Surrogate-model predictions

We ran ML-estimated r2SCAN+rVV10 on the monoclinic MgV2O6(001)/orthorhombic Ca2SiO4(110) interface and found that its ideal work of separation (W_sep) is 1.06 J m⁻².

When the orthorhombic Bi2SiO5(100)/orthorhombic RbO(011) interface is calculated with ML-estimated r2SCAN+rVV10, the ideal work of separation (W_sep) is 0.36 J m⁻².

When the tetragonal Hf3Te2(001)/orthorhombic SrCO3(101) interface is calculated with ML-estimated r2SCAN+rVV10 (remark: this method failed a lab check: work of separation), the ideal work of separation (W_sep) is 0.29 J m⁻².

When a film of Ti(0001) on SiO2(100) (rutile structure) is calculated with ML-estimated r2SCAN+rVV10 (remark: this method failed a lab check: a work of adhesion's change between two substrates), the separation work is 2.23 J m⁻².

When the B2 TiTc(100)/monoclinic Ni3Sn4(001) interface is calculated with ML-estimated r2SCAN+rVV10, the ideal work of separation (W_sep) is 3.28 J m⁻².

We ran ML-estimated r2SCAN+rVV10 on a film of Ir(001) on MoSi2(101) (molybdenum disilicide structure) (remark: this method has passed no lab check, and failed one on pairs that react) and found that its separation work is 5.07 J m⁻².

When the orthorhombic GeSe(100)/L-Mg2NF(101) interface is calculated with ML-estimated r2SCAN+rVV10, the ideal work of separation (W_sep) is 0.52 J m⁻².

We ran ML-estimated r2SCAN+rVV10 on the hexagonal FeSn(10-10)/tetragonal K2HgO2(110) interface (remark: this method failed a lab check: work of separation) and found that its ideal work of separation (W_sep) is 1.4 J m⁻².

When the cubic Ge(110)/rhombohedral RbLuSe2(11-20) interface is calculated with ML-estimated r2SCAN+rVV10, the ideal work of separation (W_sep) is 0.87 J m⁻².

When the orthorhombic Ag3Sn(001)/hexagonal Hf(10-11) interface is calculated with ML-estimated r2SCAN+rVV10, the ideal work of separation (W_sep) is 2.95 J m⁻².

When the hexagonal La(0001)/tetragonal RbN3(001) interface is calculated with ML-estimated r2SCAN+rVV10 (remark: this method failed a lab check: work of separation), the ideal work of separation (W_sep) is 0.92 J m⁻².

When the cubic LaPd3(111)/cubic Rb2TeCl6(111) interface is calculated with ML-estimated r2SCAN+rVV10 (remark: this method failed a lab check: work of separation), the ideal work of separation (W_sep) is 1.13 J m⁻².